# Approximate values from a learned model (not first-principles results)

With ML-r²SCAN+rVV10, we obtain for Co5H4INO (space group Pna2_1) a mean electron mass of 5.7 m_e.

Calculations on LuAlCSe (space group P-6) with ML-DFT (r2SCAN) yield a mean electron mass of 0.47 m_e.

With ML-r²SCAN+rVV10, we obtain for Li2BeTe2 (space group Ibam) a mean electron mass of 0.48 m_e.

With ML-DFT (r2SCAN), we obtain for Ra2AgYO4 (space group P4/mmm) a mean electron mass of 0.77 m_e.

With ML-DFT (r2SCAN), we obtain for MgWMoN4 (space group R3m) a mean electron mass of 0.66 m_e.

Calculations on C8H7CdNO5 (space group P-1) with ML-r²SCAN+rVV10 yield a mean electron mass of 7.7 m_e.

Calculations on AgInZrO4 (space group Imma) with ML-DFT (r2SCAN) yield a mean electron mass of 0.37 m_e.

Calculations on Rb2KAg3As2 (space group R-3m) with ML-r²SCAN+rVV10 yield a mean electron mass of 0.30 m_e.

Calculations on Al5As3S3 (space group Pmm2) with ML-DFT (r2SCAN) yield a mean electron mass of 0.39 m_e.

Calculations on Tl2MgSiS4 (space group I-42m) with ML-DFT (r2SCAN) yield a mean electron mass of 0.40 m_e.

With ML-DFT (r2SCAN), we obtain for CaZnH4 (space group Cm) a mean electron mass of 0.68 m_e.

With ML-DFT (r2SCAN), we obtain for Al2Ge2O7 (space group Fdd2) a mean electron mass of 0.40 m_e.

With ML-r²SCAN+rVV10, we obtain for C14H10N2OCu (space group Pc) a mean electron mass of 6.3 m_e.

Calculations on C2H12SiBr3N2 (space group P-31c) with ML-r²SCAN+rVV10 yield a mean electron mass of 0.71 m_e.

With ML-DFT (r2SCAN), we obtain for CaHfN2 (space group I-42d) a mean electron mass of 0.59 m_e.

With ML-HSE06 with spin-orbit coupling where it matters, over all directions, we obtain for AlGe3N5 (space group P63mc) a mean electron mass of 0.28 m_e.

Calculations on Se12H14BiBr5N2 (space group P2_1) with ML-r²SCAN+rVV10 yield a mean electron mass of 1.61 m_e.

Calculations on TlMnIO6 (space group P312) with ML-DFT (r2SCAN) yield a mean electron mass of 1.44 m_e.

Calculations on Mg2Al2Se5 (space group P-3m1) with ML-DFT (r2SCAN) yield a mean electron mass of 0.235 m_e.

Calculations on SrGeF6 (space group Pm) with ML-DFT (r2SCAN) yield a mean electron mass of 0.65 m_e.

Calculations on RhSeCl (space group P2_1) (carriers: electrons) with ML-HSE06 with spin-orbit coupling where it matters, over all directions yield a mean electron mass of 0.81 m_e.

With ML-DFT (r2SCAN), we obtain for LiYSiO4 (space group Pnma) a mean electron mass of 0.57 m_e.

Calculations on Nb5Tc3O23 (space group F-43m) with ML-r²SCAN+U yield a mean electron mass of 2.10 m_e.

Calculations on Hf2TmIrO6 (space group Fm-3m) with ML-DFT (r2SCAN) yield a mean electron mass of 0.60 m_e.